ML estimates for real and hypothetical materials (not first-principles results).

formula; space group; functional; G-modulus [GPa]
Mg16Ni15SnGe16; I-42m; ML-PBEsol; 45.0
Cl3 Er1 O12; No. 176; ML-r²SCAN; 17.7